Estimated by a model fitted to DFT

hexagonal WC(10-10)/rhombohedral PtTe(0001); ML-r2SCAN+rVV10; separation work: 1.1 J/m2
A15 Cr3Si(111)/tetragonal TaP(101); ML-r2SCAN+rVV10; separation work: 4.4 J/m2